Properties predicted by machine learning for known or invented materials (not simulated directly)

When Mn2Ni3Si3 (space group Im-3m) is calculated with ML-r²SCAN, the current spin polarisation P is 23 %.